Values estimated by a neural network for possibly hypothetical materials.

1. CoMo15O48Y16 (P-1, triclinic): ML-r²SCAN+U incompressibility 185 GPa
2. Zn3SbAs8Se8 (P-1): ML-DFT-r2SCAN predicted VBM–CBM gap 0.23 eV
3. melt-quenched amorphous S24Te49Ge27: ML-r²SCAN+rVV10 (remark: a learned potential made the glass) E_form -0.06 eV/atom
4. AuGd3IrY2 (001) (P-1, triclinic): ML-DFT-r2SCAN work function Φ 2.93 eV
5. CaZrPt (I4/mmm), neutral Ca vacancy, Ca-rich: ML-DFT-r2SCAN energy of formation 2.14 eV
6. GeN4SrW (P1, triclinic): ML-DFT-r2SCAN r2SCAN high-frequency relative permittivity 5.17
7. monoclinic HfS3(001) deposited on tetragonal RbAlF4(001): ML-r²SCAN+rVV10 with HSE06 band edges VBM of HfS3 relative to RbAlF4 1.15 eV
8. Br4Rh2Zr9 (P-3c1, trigonal), neutral Br vacancy, at the Br-rich extreme: ML-DFT-r2SCAN energy of formation 2.91 eV
9. AgBaScTe3 (001) (P21/m, monoclinic): ML-r²SCAN+rVV10 ionization potential (IP) 4.97 eV
10. two-layer ScAgP2S6 slab: ML-r²SCAN+rVV10 (remark: this method failed a lab check) separation work 0.242 J m⁻²
11. BiW (0001) (P-6m2, hexagonal): an ML model of the study of adsorption in HSE06 (starting from r²SCAN's structures) H adsorption energy (HSE06) -0.18 eV
12. amorphous Ti71Si29 oxide: ML-DFT-r2SCAN (remark: a learned potential made the glass) predicted energy gap including band tails 2.93 eV
13. Ba5Mo2O7 (P-1), Si on O's site: ML-r²SCAN with HSE06 band edges (remark: further charges may be stable) charge-state transition level (0/−) referenced to the VBM 0.76 eV
14. H2Na4Pt5 (P4/mnc, tetragonal): ML-r²SCAN+rVV10 plasma frequency 4.42 eV
15. InGaSb (In fraction 0.125)/InP, (001) orientation, at the in-plane lattice constant of In0.25Ga0.75Sb: ML-HSE06 with spin–orbit coupling (remark: this method failed a lab check) CBM of InP relative to In0.125Ga0.875Sb -0.30 eV
16. monolayer PtS2 supported on Sb(0001): ML-r²SCAN+rVV10 with HSE06 band edges (remark: this method failed a lab check) ΦBn 0.45 eV
17. C15H20N2O2 (C2, monoclinic): ML-DFT-HSE06 predicted VBM–CBM gap 4.72 eV
18. Cu2Sn (010) (C2/m, monoclinic): ML-r²SCAN+rVV10 work function Φ 4.57 eV
19. CrO6Pb3 (I4/m, tetragonal): ML-r²SCAN+U hole effective mass mp* 2.13 m₀
20. Ca5VP5 (Pbcm): ML-DFT-r2SCAN static relative permittivity 18.8
21. β-Al0.5In0.25Ga1.25O3/β-Al1.25In0.25Ga0.5O3, (001) orientation, at the in-plane lattice constant of β-Al0.75In0.5Ga0.75O3: an ML model of a dielectric-dependent hybrid with spin–orbit coupling (remark: this method failed a lab check) CBM of β-Al1.25In0.25Ga0.5O3 relative to β-Al0.5In0.25Ga1.25O3 0.43 eV
22. MgSiTh (I41md, tetragonal): ML-DFT-r2SCAN ρ(300 K) 60 μΩ-cm
23. N3V3Y2 (R3m, rhombohedral): ML-DFT-r2SCAN plasma frequency 2.29 eV
24. BaN2O2Si2 (Pbcn, orthorhombic): ML-DFT-r2SCAN hole effective mass mp* 1.84 m₀